A fitted model's guesses for materials that may not exist (not calculations).

SrCu2S2 (I4/mmm) was studied in ML-DFT-r2SCAN, where its electronic permittivity equals 7.95.
La3Zr4C3N5O8 (Imma) was studied in ML-DFT-HSE06, where its electronic permittivity equals 4.77.